Machine-learning estimates, not calculations

| crystal | method | remark | result |
|---|---|---|---|
| molybdenum phosphide (10-10)/aluminum(100) | estimated r2SCAN+rVV10 | - | work of interfacial separation 2.12 J m-2 |
| YPt<sub>2</sub>(111)/indium(I) bromide (010) | estimated r2SCAN+rVV10 | this method failed a lab check: work of separation | work of interfacial separation 1.53 J m-2 |
| R-3m PdCoO2(01-12) on Pm-3n V3Sb(110) | estimated r2SCAN+rVV10 | - | work of interfacial separation 4.05 J m-2 |
| lanthanum copper oxysulfide (102)/SmSI(0001) | estimated r2SCAN+rVV10 | - | work of interfacial separation 0.36 J m-2 |
| I4/mmm Pt2Si(101) on I4/mmm Sr4P2O(001) | estimated r2SCAN+rVV10 | this method failed a lab check: work of separation | work of interfacial separation 1.6 J m-2 |
| scandium(0001)/osmium diboride (110) (ruthenium diboride type) interface | estimated r2SCAN+rVV10 | this method has passed no lab check, and failed one on pairs that react | work of separation (WoS) 4.73 J m-2 |
| P63/mmc Hf(10-10) on P21/m TaSe3(10-1) | estimated r2SCAN+rVV10 | - | work of interfacial separation 2.3 J m-2 |
| TiTc(110)/monoclinic gallium oxide (100) | estimated r2SCAN+rVV10 | this method failed a lab check: work of separation | work of interfacial separation 1.51 J m-2 |
| iridium(111)/antimony trioxide (100) (valentinite type) interface | estimated r2SCAN+rVV10 | this method failed a lab check: a work of adhesion's change between two substrates | work of separation (WoS) 0.77 J m-2 |
| yttrium antimonide (100)/silver gallium selenide (101) | estimated r2SCAN+rVV10 | this method failed a lab check: work of separation | work of interfacial separation 0.62 J m-2 |
| barium(110)/Si-terminated trimolybdenum silicide (110) (A15 type) interface | estimated r2SCAN+rVV10 | this method has passed no lab check, and failed one on pairs that react | work of separation (WoS) 2.11 J m-2 |
| HoMg(100)/TmIn<sub>3</sub>(110) | estimated r2SCAN+rVV10 | - | work of interfacial separation 2.28 J m-2 |